Surrogate-model predictions

Formula	Functional	Work of separation [J/m²]
tetragonal NbAs (101)/trigonal Ta<sub>2</sub>C (10-10)	estimated r2SCAN+rVV10	4.5
Ibam Ti6Ge5(110) on P63/mmc Mg(0001)	estimated r2SCAN+rVV10	2
Ima2 Ca2Al2O5(010) on Pnnm OsP2(010)	estimated r2SCAN+rVV10	1.4
tetragonal MgH<sub>2</sub> (100)/tetragonal CuPN<sub>2</sub> (101)	estimated r2SCAN+rVV10	1.7